README: all listed values are machine-learned estimates of what the stated method would give and should not be cited as calculations or measurements. Some random noise has been added.

Modelling Al3Sc(111) in contact with FeB-type TiSi(001) across an interface containing Cl at an areal density of 9.2 nm^-2 (remark: this method has passed no lab check, and failed one on pairs that react) with estimated r2SCAN+rVV10, one finds that the work of separation (relaxed, with the impurity staying on whichever surface gives the lower energy) is 0.9 J/m².
For interstitial Ag added to the vacancy-centred B4V cluster in germanium (remark: all defects neutral), estimated HSE06 gives the incremental interstitial binding energy as about 3.58 eV.
The estimated HSE06 value of the pair binding energy (energy of the isolated neutral defects minus that of the neutral pair) for the C_Si substitutional defect with the P-on-Si substitution as its nearest neighbour in SiGe (F-43m) is 0.1 eV.
The interfacial dopant segregation energy that estimated r2SCAN assigns to an interstitial Ag atom in the interfacial region of La/Si(001) (remark: an idealized interface) is -2.5 eV.
Q: What is the estimated r2SCAN interfacial segregation energy (energy at the preferred interface site, taking the semiconductor interior as zero) for the Mo_i defect where NbH2 meets Si(110) (remark: an idealized interface)? A: -2.16 eV.
Result for the Re_Si substitutional defect with substitutional Br on the Ge site as its nearest neighbour in SiGe (F-43m), estimated HSE06 level, pairing energy (isolated neutral defects minus neutral pair, positive if bound): 1.4 eV.
Checked the estimated HSE06 pair binding strength (energy by which the neutral pair lies below its separate neutral constituents) for a defect pair in SiGe, ordered as zinc blende (the real alloy is random) with one F atom in place of a host Ge atom next to Ba on the Si sublattice and got about 3.8 eV.
[estimated HSE06] The pair binding energy (energy of the isolated neutral defects minus that of the neutral pair) for Fe at a site normally held by Mo adjacent to a single Mg atom replacing Mo in bulk 2H-MoS2 is 1.0 eV.
Based on estimated HSE06, the neutral-pair binding energy for a single Si atom replacing S immediately neighbouring a single S adatom in monolayer MoS2 is estimated at about 2.2 eV.
For Cr at an interstitial site and one O atom in an interstitial position side by side in bulk 2H-WSe2, estimated HSE06 gives the pair binding energy (neutral charge states, negative if unbound) as about 1.44 eV.
